{"compound": "a-SiO2/a-HfO2 heterostructure with a ternary oxide interlayer of 75 cation% La and 25 cation% Gd", "method": "ML-r²SCAN", "remark": "a learned potential made the glass; this method failed a lab check; the HfO2 is largely crystalline", "ΔV_T [V]": -0.61}